Surrogate-model predictions

Q: What does ML-r²SCAN+rVV10 give for cubic GaAs(111)B with a hexagonal Sc5Si3(0001) overlayer (remark: this method failed a lab check: work of separation)?
A: The work of separation is 2.49 J/m².

Q: What does ML-r²SCAN+rVV10 give for rhombohedral BaSiF6(11-20) with a zircon-type HfSiO4(110) overlayer?
A: The work of separation is 0.39 J/m².

Task: estimate the ML-r²SCAN+rVV10 result for cubic FeCo(110) with a hexagonal Sc5Si3(10-10) overlayer.
Answer: work of separation 4.18 J/m²

Task: estimate the ML-r²SCAN+rVV10 result for δ-NbN(100) with a cubic ErSb(100) overlayer.
Answer: work of separation 1.56 J/m²

Task: estimate the ML-r²SCAN+rVV10 result for tetragonal TiGa3(112) with a fcc Pd(110) overlayer.
Answer: work of separation 3.89 J/m²

Q: What does ML-r²SCAN+rVV10 give for WC-type ZrTe(10-10) with a rock-salt InTe(111) overlayer?
A: The work of separation is 0.56 J/m².

Task: estimate the ML-r²SCAN+rVV10 result for P63/mmc ZrNi3(0001) on Fm-3m ScS(100).
Answer: work of separation 1.84 J/m²

Task: estimate the ML-r²SCAN+rVV10 result for hexagonal Ti5Si3(10-10) with a rhombohedral Ni3S2(21-31) overlayer.
Answer: work of separation 3.47 J/m²

Task: estimate the ML-r²SCAN+rVV10 result for Cmcm CrB(010) on Fd-3m LaMg2(100).
Answer: work of separation 2.62 J/m²

Task: estimate the ML-r²SCAN+rVV10 result for orthorhombic LaGaO3(001) with a pyrite-type CuS2(110) overlayer (remark: this method failed a lab check: work of separation).
Answer: work of separation 0.9 J/m²

Q: What does ML-r²SCAN+rVV10 give for W-terminated WC(0001) (tungsten carbide structure) with a CuZn(110) overlayer (remark: this method has passed no lab check, and failed one on pairs that react)?
A: The work of separation is 3.91 J/m².

Q: What does ML-r²SCAN+rVV10 give for C15 LuIr2(110) with a hexagonal Mg(0001) overlayer?
A: The work of separation is 3.2 J/m².

Q: What does ML-r²SCAN+rVV10 give for cubic YN(100) with an orthorhombic Gd3NbO7(010) overlayer?
A: The work of separation is 0.89 J/m².

Q: What does ML-r²SCAN+rVV10 give for tetragonal AlInP2(001) [zincblende (100)] with a cubic CdS(100) overlayer?
A: The work of separation is 2.15 J/m².

Q: What does ML-r²SCAN+rVV10 give for cubic YB12(111) with a cubic CoSi(111) overlayer?
A: The work of separation is 4.46 J/m².

Q: What does ML-r²SCAN+rVV10 give for cubic GaP(100) with a cubic ScSb(100) overlayer (remark: this method failed a lab check: work of separation)?
A: The work of separation is 0.72 J/m².

Q: What does ML-r²SCAN+rVV10 give for tetragonal TiH2(101) with a cubic Ir(111) overlayer?
A: The work of separation is 3.75 J/m².

Q: What does ML-r²SCAN+rVV10 give for bcc Mo(111) with a fcc Pd(110) overlayer?
A: The work of separation is 5.17 J/m².

Task: estimate the ML-r²SCAN+rVV10 result for tetragonal AgYTe2(100) with an orthorhombic YGe(010) overlayer (remark: this method failed a lab check: work of separation).
Answer: work of separation 1.04 J/m²

Task: estimate the ML-r²SCAN+rVV10 result for hexagonal MnTe(0001) with a tetragonal Ba2Nb5O9(001) overlayer (remark: this method failed a lab check: work of separation).
Answer: work of separation 0.81 J/m²

Q: What does ML-r²SCAN+rVV10 give for CeO2(111) (fluorite structure) with a CuAu(101) overlayer (remark: this method failed a lab check: a work of adhesion's change between two substrates)?
A: The work of separation is 1.03 J/m².

Task: estimate the ML-r²SCAN+rVV10 result for tetragonal Nb3Si2(111) with an orthorhombic BaAg2(011) overlayer.
Answer: work of separation 1.79 J/m²

Q: What does ML-r²SCAN+rVV10 give for P63/mmc Ti2AlN(0001) on I4/mmm Pr2O2Te(101) (remark: this method failed a lab check: work of separation)?
A: The work of separation is 1.63 J/m².

Task: estimate the ML-r²SCAN+rVV10 result for cubic BeS(100) with a tetragonal Fe2B(001) overlayer (remark: this method failed a lab check: work of separation).
Answer: work of separation 2.01 J/m²

Q: What does ML-r²SCAN+rVV10 give for tetragonal TiAl(110) with a tetragonal Ti2N(110) overlayer?
A: The work of separation is 3.2 J/m².

Q: What does ML-r²SCAN+rVV10 give for Cmcm YSi(010) on F-43m ZnSe(110) (remark: this method failed a lab check: work of separation)?
A: The work of separation is 1.11 J/m².

Q: What does ML-r²SCAN+rVV10 give for hexagonal ZrB2(10-11) with a cubic SrPd2(110) overlayer?
A: The work of separation is 2.83 J/m².

Q: What does ML-r²SCAN+rVV10 give for Fm-3m Ca(111) on Fd-3m MgCu2(110)?
A: The work of separation is 2.17 J/m².

Task: estimate the ML-r²SCAN+rVV10 result for hexagonal MoN(10-11) with a MAX-phase Ti2GaN(0001) overlayer.
Answer: work of separation 5.16 J/m²

Q: What does ML-r²SCAN+rVV10 give for fcc Al(100) with a hexagonal Zn(10-10) overlayer?
A: The work of separation is 1.59 J/m².

Q: What does ML-r²SCAN+rVV10 give for orthorhombic Ir2Si(010) with a hexagonal Nb2AlC(0001) overlayer?
A: The work of separation is 5.94 J/m².

Q: What does ML-r²SCAN+rVV10 give for hexagonal CuAlO2(10-10) with a cubic TiNiSn(100) overlayer?
A: The work of separation is 1 J/m².